Neural-network predictions for real and hypothetical materials (not simulated directly).

When the GaAsP (81.25% P)/InGaP (31.25% In) heterojunction, coherently strained to (001)-oriented Si is calculated with ML-HSE06+SOC, the estimated band gap of GaAs0.1875P0.8125 is 1.89 eV.
We ran ML-HSE06+SOC on the InGaP (56.25% In)/In0.75Al0.25As0.5P0.5 heterojunction, coherently strained to (001)-oriented GaSb and found that its estimated band gap of In0.5625Ga0.4375P is 0.65 eV.
We ran ML-HSE06+SOC on the InGaAs (18.75% In)/AlAsSb (12.5% Sb) heterojunction, coherently strained to (001)-oriented In0.0625Ga0.9375As and found that its estimated band gap of In0.1875Ga0.8125As is 1.01 eV.
We ran ML-HSE06+SOC on Zn0.3125Cd0.6875S0.4375Te0.5625/MgTe on ZnTe(110) and found that its estimated band gap of Zn0.3125Cd0.6875S0.4375Te0.5625 is 1.42 eV.
When In0.4375Ga0.5625As/Hg0.0625Cd0.3125Mg0.625S on GaAs(001) is calculated with ML-HSE06+SOC, the estimated band gap of In0.4375Ga0.5625As is 0.79 eV.
We ran ML-HSE06+SOC on the SiGe (81.25% Ge)/SiGe (71.875% Ge) heterojunction, coherently strained to (001)-oriented Si and found that its estimated band gap of Si0.1875Ge0.8125 is 0.57 eV.
We ran ML-HSE06+SOC on the GaAsSb (75% Sb)/In0.125Al0.3125Ga0.5625As0.75P0.25 heterojunction, coherently strained to (001)-oriented InP and found that its estimated band gap of GaAs0.25Sb0.75 is 0.63 eV.
When Si0.75Ge0.15625Sn0.09375/Ge on GaAs(001) is calculated with ML-HSE06+SOC, the estimated band gap of Si0.75Ge0.15625Sn0.09375 is 0.80 eV.
We ran ML-HSE06+SOC on the AlGaN (50% Al)/In0.1875Al0.5Ga0.3125N heterojunction, coherently strained to (0001)-oriented AlN and found that its estimated band gap of Al0.5Ga0.5N is 4.38 eV.
When the AlGaAs (31.25% Al)/In0.125Al0.6875Ga0.1875As0.875P0.125 heterojunction, coherently strained to (001)-oriented Al0.0625Ga0.9375As is calculated with ML-HSE06+SOC, the estimated band gap of Al0.3125Ga0.6875As is 1.72 eV.
We ran ML-HSE06+SOC on the GaAsSb (31.25% Sb)/Zn0.0625Mg0.9375S0.75Se0.25 heterojunction, coherently strained to (001)-oriented Si0.5Ge0.5 and found that its estimated band gap of GaAs0.6875Sb0.3125 is 0.89 eV.
We ran ML-HSE06+SOC on the InAs/AlGaSb (75% Al) heterojunction, coherently strained to (001)-oriented InP and found that its estimated band gap of InAs is 0.324 eV.
We ran ML-HSE06+SOC on GaAs/In0.4375Ga0.5625As0.8125P0.1875 on GaSb(001) and found that its estimated band gap of GaAs is 0.253 eV.
We ran ML-HSE06+SOC on the In0.0625Al0.6875Ga0.25Sb/GaAsSb (68.75% Sb) heterojunction, coherently strained to (001)-oriented InAs and found that its estimated band gap of In0.0625Al0.6875Ga0.25Sb is 1.27 eV.
We ran ML-HSE06+SOC on the In0.1875Ga0.8125As0.1875P0.8125/MgSSe (6.25% Se) heterojunction, coherently strained to (001)-oriented InP and found that its estimated band gap of In0.1875Ga0.8125As0.1875P0.8125 is 1.10 eV.
When the Al0.0625Ga0.9375As0.3125P0.6875/Al0.875Ga0.125As0.25Sb0.75 heterojunction, coherently strained to (001)-oriented GaAs is calculated with ML-HSE06+SOC, the estimated band gap of Al0.0625Ga0.9375As0.3125P0.6875 is 1.69 eV.
We ran ML-HSE06+SOC on the InGaAs (37.5% In)/SiGe (53.125% Ge) heterojunction, coherently strained to (001)-oriented Si and found that its estimated band gap of In0.375Ga0.625As is 0.63 eV.
When the InGaSb (12.5% In)/AlSb heterojunction, coherently strained to (001)-oriented InP is calculated with ML-HSE06+SOC, the estimated band gap of In0.125Ga0.875Sb is 0.506 eV.
We ran ML-HSE06+SOC on the AlGaAs (56.25% Al)/AlAsP (37.5% P) heterojunction, coherently strained to (110)-oriented InP and found that its estimated band gap of Al0.5625Ga0.4375As is 1.33 eV.
We ran ML-HSE06+SOC on the In0.1875Al0.125Ga0.6875P/InAs heterojunction, coherently strained to (001)-oriented AlP and found that its estimated band gap of In0.1875Al0.125Ga0.6875P is 2.11 eV.
We ran ML-HSE06+SOC on the InAlAs (75% In)/In0.625Al0.375P0.5Sb0.5 heterojunction, coherently strained to (001)-oriented InP and found that its estimated band gap of In0.75Al0.25As is 0.88 eV.
When GaAs0.6875Sb0.3125/In0.25Al0.75P on GaAs(001) is calculated with ML-HSE06+SOC, the estimated band gap of GaAs0.6875Sb0.3125 is 0.90 eV.
When the In0.3125Al0.375Ga0.3125As/In0.1875Al0.3125Ga0.5As heterojunction, coherently strained to (001)-oriented InAs0.0625P0.9375 is calculated with ML-HSE06+SOC, the estimated band gap of In0.3125Al0.375Ga0.3125As is 1.15 eV.
When the InAlAs (37.5% In)/In0.5Ga0.5As0.8125P0.1875 heterojunction, coherently strained to (110)-oriented AlSb is calculated with ML-HSE06+SOC, the estimated band gap of In0.375Al0.625As is 0.65 eV.